Machine-learning estimates, not calculations

Calculations on a lithium (110) [Im3̄m]/tantalum dioxide (110) [P4₂/mnm] stack with ML-estimated r2SCAN+rVV10 yield a work of separation of 1.76 J m⁻². With ML-estimated r2SCAN+rVV10, we obtain for Fm-3m Rh(100) on P21/c SrNb2O6(101) (remark: this method failed a lab check: work of separation) a work of separation of 1.53 J m⁻². Calculations on a PtAl (100) [P2₁3]/zirconia (110) [Pca2₁] stack with ML-estimated r2SCAN+rVV10 (remark: this method failed a lab check: work of separation) yield a work of separation of 1.71 J m⁻². With ML-estimated r2SCAN+rVV10, we obtain for an iridium monosilicide (010) [Pnma]/SrAs (101̄0) [P6̄2m] stack (remark: this method failed a lab check: work of separation) a work of separation of 2.03 J m⁻². With ML-estimated r2SCAN+rVV10, we obtain for a Nb₃S₄ (112̄0) [P6₃/m]/BaAl₂Te₄ (100) [P4/nbm] stack (remark: this method failed a lab check: work of separation) a work of separation of 0.57 J m⁻². With ML-estimated r2SCAN+rVV10, we obtain for a lithium sulfide (110) [Fm3̄m]/silver copper sulfide (110) [Cmcm] stack a work of separation of 0.71 J m⁻². With ML-estimated r2SCAN+rVV10, we obtain for a selenium (101̄0) [P3₁21]/RbTmS₂ (101̄1) [R3̄m] stack a work of separation of 0.37 J m⁻². With ML-estimated r2SCAN+rVV10, we obtain for a LaRh₂ (110) [Fd3̄m]/dysprosium oxide (110) [Ia3̄] stack (remark: this method failed a lab check: work of separation) a work of separation of 1.86 J m⁻².